Output of a DFT surrogate for materials that may not exist (not simulated directly):

Calculations on KInO2 in I-42d with ML-HSE06+D3 yield a formation energy from the elements of -1.58 eV per atom.